ML-r2SCAN+U predicts that Li4TaVO6 [C2] has a distance to the next valence band of its spin of 0.032 eV.
ML-r²SCAN predicts that Mg2N3Re [P3m1] has a distance to the next valence band of its spin of 0.437 eV.
ML-r2SCAN+U gives Mg4MnO5 [P3m1] a distance to the next valence band of its spin of 0.000 eV.
ML-r2SCAN+U predicts that Cu2CoSiO5 [C2/c] has a distance to the next valence band of its spin of 0.004 eV.
ML-r2SCAN+rVV10 gives CuF12Sb2 [P-1] a distance to the next valence band of its spin of 0.801 eV.
ML-r²SCAN gives Cs9BaCu3Mo2F21 [P-1] a distance to the next valence band of its spin of 0.035 eV.
ML-r2SCAN+rVV10 predicts that C2H6O6P2Pu [P21/c] has a distance to the next valence band of its spin of 0.000 eV.
ML-r2SCAN+U predicts that Au2CoO10SnSr4 [R3m] has a distance to the next valence band of its spin of 0.024 eV.